1. CrSr4Cu (space group P4/mmm): ML-r2SCAN Im ε_inter at ħω = 0.5 eV 41.3
2. Na₃LiNp₂Te₆ (space group C2/m): ML-r2SCAN+rVV10 shifted to the HSE06 gap η_max of an ideal 0.5 μm thick solar cell (direct transitions only) 27.9 %
3. Ba₁₀Te₁₉(310) surface (space group P4₂/n): ML-r2SCAN estimated band gap at the surface 0.65 eV
4. Ba6Sc2TiP2Se4O25 (space group P-1), (010) surface: ML-r2SCAN occupied surface-state energy relative to the VBM 0.274 eV
5. ScNbZn₂Co₃ (space group P6/mmm): ML-r2SCAN energy width of the spin-wave spectrum 499 meV
6. PdGaSi (space group R3̄m): ML-r2SCAN tensile modulus 61 GPa
7. LuMoGe (space group Amm2): ML-r2SCAN R(550 nm) 52.2 %
8. BaCaBi₁₀P₄O₂₈ (space group Pnma): ML-r2SCAN valence band DOS mass 6.2 m0
9. zinc silicate (space group I4̄2d): ML-r2SCAN bulk modulus 148 GPa
10. bismuth(011̄2) contact on Ba₂ZnAs₂(010): ML-r2SCAN+rVV10 with HSE06 band edges (remark: this method failed a lab check) Φ_Bp 0.47 eV
11. CaRu₂Sb₂ (space group P1): ML-r2SCAN D(E_F) 0.313 per eV per atom
12. Ca₂Ag₅Al₅ (space group Pmmm): ML-r2SCAN R(633 nm) 56.1 %